These calculated values have been blurred a little, so none is exact.

Here the unrelaxed interfacial cleavage energy for monolayer ZrSe3 on Sb(01-12) (remark: the sheet didn't stay whole) is given by approximate r2SCAN+rVV10 as about 0.10 J m⁻².
For monolayer antimonene on PdBi2, approximate r2SCAN+rVV10 gives the unrelaxed interfacial cleavage energy as 0.5 J m⁻².
Our approximate r2SCAN meta-GGA estimate of the work of separation with slabs frozen at the interface geometry for a crystalline NbTaN₂/ZrO₂ gate stack, with 4.5 interfacial O atoms per nm² (remark: a learned potential made the glass) is 5.28 J m⁻².
Next is the 1L-ZrSe₂/Pd (100) interface, where approximate r2SCAN+rVV10 puts the unrelaxed interfacial cleavage energy at about 1.1 J m⁻².
Note that the approximate r2SCAN meta-GGA work of separation with slabs frozen at the interface geometry for largely disordered Zr3Rh on amorphous Al2O3 with 4.5 O/nm² between them (remark: a learned potential made the glass) is 3.1 J m⁻².
Checked the approximate r2SCAN+rVV10 unrelaxed interfacial cleavage energy for the 1L-PdSe₂/Pb (110) interface and got about 0.54 J m⁻².
The approximate r2SCAN+rVV10 value of the unrelaxed interfacial cleavage energy for the 1L-WSe₂/graphite interface is 0.10 J m⁻².
